Machine-learning estimates, not calculations

| crystal | functional | remark | work of separation [J/m2] |
|---|---|---|---|
| orthorhombic AuSn4(010)/NaCl-type indium monotelluride (110) junction | ML-predicted r2SCAN+rVV10 | - | 0.73 |
| I41md NbP(101) on Fm-3m PbTe(111) | ML-predicted r2SCAN+rVV10 | this method failed a lab check: work of separation | 1.26 |
| monoclinic Pt5Se4(001)/cubic MgPd(100) junction | ML-predicted r2SCAN+rVV10 | - | 2.1 |
| tetragonal molybdenum dioxide (101)/tetragonal Ti3Ge(101) junction | ML-predicted r2SCAN+rVV10 | - | 4.01 |
| B35 CoSn(20-21)/trigonal titanium diselenide (0001) junction | ML-predicted r2SCAN+rVV10 | - | 0.84 |
| FeB-type titanium monoboride (001)/hexagonal lithium peroxide (10-10) junction | ML-predicted r2SCAN+rVV10 | this method failed a lab check: work of separation | 3.54 |
| cubic LuMg(100)/cubic Mo3Ga(100) junction | ML-predicted r2SCAN+rVV10 | - | 3.48 |
| antifluorite diiridium phosphide (111)/gallium selenide (0001) [P6_3/mmc] junction | ML-predicted r2SCAN+rVV10 | this method failed a lab check: work of separation | 1.14 |
| rhombohedral Ti5Al2C3(0001)/monoclinic lanthanum niobate (110) junction | ML-predicted r2SCAN+rVV10 | this method failed a lab check: work of separation | 1.63 |
| cerium(111) on a rutile-structured silica(100) substrate | ML-predicted r2SCAN+rVV10 | this method failed a lab check: a work of adhesion's change between two substrates | 1.28 |
| tetragonal Ta4N5(001)/cubic potassium chloride (100) junction | ML-predicted r2SCAN+rVV10 | this method failed a lab check: work of separation | 0.56 |
| tetragonal Cr5B3(001)/B2 HoHg(100) junction | ML-predicted r2SCAN+rVV10 | - | 4.29 |
| monoclinic titanium monoxide (20-1)/cubic calcium telluride (100) junction | ML-predicted r2SCAN+rVV10 | this method failed a lab check: work of separation | 0.72 |
| Im-3m Ta(100) on Fm-3m Rh2P(111) | ML-predicted r2SCAN+rVV10 | - | 4.43 |
| sodium(110) on a sodium oxide (110) substrate | ML-predicted r2SCAN+rVV10 | this method failed a lab check: a work of adhesion's change between two substrates | 0.57 |
| Fm-3m Ir(110) on I222 Ag2BaSnS4(001) | ML-predicted r2SCAN+rVV10 | this method failed a lab check: work of separation | 2.21 |